Rough figures, taken from calculations and perturbed at random

Formula, Space group, System, Method, Remark, Result
4H-carborundum, -, "F_i migration, q = +1", approximate hybrid DFT (HSE06), -, migration barrier in the (0 0 1) plane 2.36 eV
o-hafnium dioxide, Pca21, defect pair of Hf-site Zr and a vacancy on the Hf sublattice, approximate hybrid DFT (HSE06), Zr_Hf–v_Hf(0) has rearranged away from the named sites; the host may rearrange around Zr_Hf–v_Hf(0); Zr_Hf–v_Hf can rearrange into a lower defect; v_Hf(0) can rearrange into a lower defect; the host may rearrange around v_Hf(0); v_Hf can rearrange into a lower defect, binding energy Eb for neutral pair from neutral constituents (energy released on pairing) 0 eV
cubic yttrium(III) oxide, Ia-3, defect pair of Y-site Al and a vacancy on the Y sublattice, approximate hybrid DFT (HSE06), the host may rearrange around Al_Y–v_Y(-1), binding energy Eb for (Al_Y-V_Y)[-1] formed from Al_Y[0] + V_Y[-1] (energy released on pairing) 1.76 eV
α-quartz silicon dioxide, P3221, defect pair of Si-site Ge and a Li interstitial defect, approximate hybrid DFT (HSE06), -, binding energy Eb for neutral pair from neutral constituents (energy released on pairing) 1.51 eV
wurtzite ZnO, P63mc, Si on Zn's site next to interstitial H, approximate hybrid DFT (HSE06), -, binding energy Eb for (Si_Zn-H_i)[+1] formed from Si_Zn[+2] + H_i[+1] + 2 e⁻ (energy released on pairing) -0.74 eV
cubic boron nitride, -, defect pair of B-site Mg and B-site Si, approximate hybrid DFT (HSE06), -, binding energy Eb for Fermi energy at the conduction band edge (energy released on pairing) 0.52 eV
beta-gallia, -, defect pair of O-site N and O-site S, approximate hybrid DFT (HSE06), -, (+1/+3) defect level above the top of the valence band 1.33 eV
monoclinic HfZrO4 (hafnium zirconate), Pc, "defect pair of O-site N and Hf-site Sc, atomically ordered alloy", approximate hybrid DFT (HSE06), -, binding energy Eb for (N_O-Sc_Hf)[+1] formed from N_O[+2] + Sc_Hf[-1] (energy released on pairing) 0.83 eV
rock salt magnesia, -, O-site N, approximate hybrid DFT (HSE06), N_O(+4) may not be converged, (+3/+4) defect level below the bottom of the conduction band 6.43 eV
bixbyite indium sesquioxide, -, "Br_i migration, q = -1", approximate hybrid DFT (HSE06), "In r2SCAN a form with the displaced host atom further from the guest, or the host further rearranged, lies up to 0.3 eV below the lowest compact form", Em (3D) 1.84 eV
elemental silicon-I, -, defect pair of Zn on a lattice site and a Cu interstitial defect, approximate hybrid DFT (HSE06), -, binding energy Eb for Fermi energy at the valence band edge (energy released on pairing) 1.06 eV
α-aluminium oxide, R-3c, defect pair of Al-site Ga and Al-site Ga, approximate hybrid DFT (HSE06), some electrons of Ga_Al–Ga_Al(-2) may be the host's own; some electrons of Ga_Al(-2) may be the host's own, binding energy Eb for (Ga_Al-Ga_Al)[-2] formed from Ga_Al[-2] + Ga_Al[0] (energy released on pairing) 0 eV